Machine-learning estimates, not calculations

wurtzite GaN, interstitial F next to interstitial K
functional: estimated HSE06
neutral binding energy: 3.39 eV

fluorite CaF2, Si on Ca's site next to Ta on Ca's site
functional: ML-HSE06
remark: shallow levels aren't counted
transition level below conduction band (+4/+3): 5.1 eV

baddeleyite-type HfO2, Mn occupying one Hf site directly beside substitutional Sc on the Hf site
functional: ML-estimated HSE06
energy released by the reaction Mn_Hf(+1) + Sc_Hf(0) → Mn_Hf–Sc_Hf(+1): 0.56 eV

4H-SiC [P63mc], nearest-neighbor pair of a Li interstitial and Te in place of one Si atom
functional: ML-HSE06
Fermi-level-dependent binding energy at the valence band's top: -0.78 eV

TiO2, mobile interstitial Pt [0], anatase
functional: ML-predicted r2SCAN
kinetic barrier to long-range diffusion: 1.15 eV

θ-Al2O3, complex of a single Ca atom replacing Al and Ca on the Al sublattice at nearest-neighbour separation
functional: ML-predicted HSE06
binding energy evaluated at the conduction band's bottom: -0.52 eV

m-ZrO2, N_O substitutional defect paired with a single W atom replacing Zr at nearest-neighbour distance
functional: surrogate HSE06
binding energy (positive if they attract) (between neutral defects): 2.73 eV

wurtzite AlN [P63mc], Cl substituting for N paired with Zr on the Al site
functional: ML-predicted HSE06
remark: shallow levels aren't counted
transition level above valence band (0/-1): 5.32 eV

BeO [P63mc], Ta_Be bound to a nearest-neighbour Be vacancy with charge -2, wurtzite
functional: surrogate r2SCAN
rate-limiting migration barrier: 2.8 eV

BAs [F-43m], interstitial Cr diffusion, zinc-blende, charge +2
functional: ML-r2SCAN
migration barrier: 2.06 eV

rutile SnO2, first-neighbour pair formed by the Fe_i defect and the Sc_Sn substitutional defect
functional: ML-estimated HSE06
remark: shallow levels aren't counted
transition level below conduction band (+2/+1): 1.49 eV

zinc-blende GaP, interstitial N carrying total charge 0
functional: ML-r2SCAN
energy barrier for diffusion (excluding formation): 1.35 eV

zinc-blende InP [F-43m], one Zr atom in place of a host In atom and the F interstitial on neighbouring sites
functional: ML-estimated HSE06
binding energy of the 0 complex: 0.64 eV

A-La2O3, As substituting for La next to Sr on the La site
functional: estimated HSE06
binding energy (attraction positive) for As_La(0) + Sr_La(-1) → As_La–Sr_La(-1): 0.18 eV

cubic GaSb, Lu at a Ga site paired with a S_Sb substitution
functional: surrogate HSE06
neutral binding energy: 0.54 eV

beta-Ga2O3, zinc at a gallium site paired with a N_i interstitial
functional: ML-predicted HSE06
remark: shallow levels aren't counted
+3/+2 level, VBM-referenced: 0.14 eV

bulk 2H-WSe2, Ta occupying one W site as a nearest neighbour of substitutional Zn on the W site
functional: estimated HSE06
binding energy (positive if they attract) (between neutral defects): 0.44 eV

zinc-blende GaAs [F-43m], Ti on Ga's site next to interstitial Mn
functional: ML-HSE06
remark: shallow levels aren't counted
+1/0 ionization level above the VBM: 0.77 eV

Ge, substitutional C on the Ge sublattice diffusing with a Ge vacancy carrying total charge +1, diamond-cubic
functional: surrogate HSE06
rate-limiting migration barrier: 2.29 eV

In2O3, diffusing Pd interstitials [+3], bixbyite
functional: ML-r2SCAN
diffusion barrier: 1.37 eV

InGaZnO4 [P2/m], Fe occupying one Ga site in the first coordination shell of the Zn monovacancy, an ordered alloy
functional: ML-estimated HSE06
neutral binding energy: 0.21 eV

α-quartz SiO2 [P3221], As_Si-Na_i complex
functional: ML-HSE06
binding energy (attraction positive) for As_Si(+1) + Na_i(+1) → As_Si–Na_i(+2): -1.27 eV

HfZrO4 [Pc], Sr_Hf-Zn_Zr complex, an ordered alloy
functional: estimated HSE06
remark: shallow levels aren't counted
ε(+1/0) − E_V: 0.62 eV

diamond (C), Fe atom at an interstitial site beside Sn substituting for C
functional: estimated HSE06
remark: shallow levels aren't counted
transition level above valence band (+2/+1): 1.04 eV